{"formula": "BP(100) on CaH2(001)", "xc": "ML-r2SCAN+rVV10", "shortest distance across [Å]": 1.36}
{"formula": "TiSi2(111) [Fddd] on hexagonal CdSe(10-10)", "xc": "ML-r2SCAN+rVV10", "shortest distance across [Å]": 2.39}